| compound | space group | case | method | remark | result |
|---|---|---|---|---|---|
| monoclinic (NH₄)₂SrFe(CN)₆ | P2₁/c | Mg incorporated on the H sublattice (Mg_H) | ML-DD-RSH-CAM | further charges may be stable | charge-state transition level (0/+1) referenced to the VBM 4.94 eV |
| tetragonal Ir₃Hf₂Fe₃ | P4/mmm | (103)-oriented surface | ML-r2SCAN | - | E_surf 2.39 J/m² |
| Nb | Im-3m | dilute Pd solute | ML-r2SCAN | - | ΔH_sol (elemental solute reference) -0.89 eV |
| InGaAs₂ channel with an a-Hf₀.₈Si₀.₂O₂ dielectric | - | - | ML-r2SCAN with hybrid band edges | a learned potential made the glass; this method failed a lab check | conduction-edge offset (insulator relative to the semiconductor) 3.19 eV |
| amorphous Si56La34Ba10 oxynitride with 54% N | - | - | ML-r2SCAN+rVV10 | a learned potential made the glass | Young's modulus 97 GPa |
| Sr2VO4Br | Pbcm | (010) surface, from the bulk band edges | ML-HSE06 | - | ionization energy 7.30 eV |
| orthorhombic FeAs₂ | Pnnm | vacancy on the Fe sublattice (V_Fe), Δμ at the growth limit of lowest defect ΔH_f | ML-r2SCAN with HSE06 band edges | further charges may be stable | midgap formation energy 1.81 eV |
| HfPtGe2O8 | P4 | - | ML-HSE06 | - | ion-clamped dielectric constant 4.70 |
| tetragonal Cu₅PdAuAs₂ | P4/mmm | - | ML-r2SCAN | - | G-modulus 25.5 GPa |
| tetragonal Ag₂Hf₂Ba₉N₃ | P4/mmm | - | ML-PBEsol | - | intrinsic resistivity at 300 K 85 micro-ohm cm |
| rhombohedral GaPoCl | R3m | (11-20)-oriented surface | ML-r2SCAN+rVV10 | - | ionization energy 5.70 eV |
| Ca3ZrSi2O9 | P21/c | Fe on Zr's site | ML-r2SCAN with HSE06 band edges | further charges may be stable | charge-state transition level (−1/0) referenced to the VBM 2.05 eV |
| In₀.₈₁₂₅Ga₀.₁₈₇₅As₀.₈₇₅Sb₀.₁₂₅/InAsSb (Sb fraction 0.25) heterojunction grown on InP(001) | - | - | ML-HSE06 + SOC | this method failed a lab check | conduction band offset ΔE_c (positive if lower in the first layer) 0.03 eV |
| amorphous 56.2Nb₂O₅-43.8ZrO₂ (mol%) | - | - | ML-r2SCAN+rVV10 | a learned potential made the glass | ρ 4.61 g/cm³ |
| In₀.₂₅Ga₀.₇₅As₀.₁₂₅P₀.₈₇₅/AlGaAs (Al fraction 0.5) heterojunction grown on GaAs₀.₂₅P₀.₇₅(001) | - | - | ML-HSE06 + SOC | this method failed a lab check | conduction band offset ΔE_c (positive if lower in the first layer) -0.15 eV |
| monoclinic Au₄Rb₇K₇Cs₂O₂ | Pm | - | ML-r2SCAN | - | intraband plasma frequency 1.32 eV |
| orthorhombic Co₄Fe₆Mn₄Mg | Cmmm | - | ML-r2SCAN | - | intraband plasma frequency 3.58 eV |
| double-layer Na₂Hf(OH)₆ | - | - | ML-r2SCAN+rVV10 | this method failed a lab check | work of adhesion (W_ad) 0.456 J/m² |
| Y3NiIr2Zn3 | P-62m | - | ML-r2SCAN | - | compression modulus 111 GPa |
| tellurium dioxide (101)/CaMg₂As₂(0001) junction | - | - | ML-r2SCAN+rVV10 | this method failed a lab check | ideal work of separation (W_sep) 1.09 J/m² |
| cubic Cu₃Sc₃Sb₄ | I-43d | vacancy on the Cu sublattice (V_Cu) | ML-HSE06 | further charges may be stable | charge-state transition level (−1/0) referenced to the VBM 0.00 eV |
| MoSiO5 | I4/m | - | ML-HSE06 | - | predicted band gap 3.58 eV |
| amorphous 40.9Ta₂O₅-25.8HfO₂-22.7SiO₂-10.6Al₂O₃ (mol%) | - | - | ML-r2SCAN with HSE06's shift | a learned potential made the glass; this method failed a lab check | predicted E_g (Tauc) 4.90 eV |
| ZnGaGeN3 | C2221 | (011) surface | ML-r2SCAN | - | ionization energy 5.86 eV |